Rough figures, taken from calculations and perturbed at random

Crystal, Symmetry, Case, Theory, Remark, Result
polar orthorhombic HfO2, -, Al on the Hf site paired with Ta on the Hf site, approximate HSE06, some electrons of Al_Hf–Ta_Hf(-5) may be the host's own; Al_Hf–Ta_Hf(-5) may not be converged; some electrons of Al_Hf–Ta_Hf(-6) may be the host's own; Al_Hf–Ta_Hf(-6) may not be converged, position of the -5/-6 level above the VBM 6 eV
wurtzite GaN, -, nearest-neighbour configuration of substitutional Fe on the Ga site and C substituting for N, approximate HSE06, C_N–Fe_Ga(+3) has rearranged away from the named sites, transition level above valence band (+3/0) -0.51 eV
α-Al2O3, R-3c, C_Al-Mg_Al pair, approximate HSE06, -, E(+1/0) − E_VBM 0.64 eV
wurtzite AlN, -, complex of a Hf_Al substitution and a V_N vacancy, approximate HSE06, -, (+2/+1) level measured from the valence band maximum 2.86 eV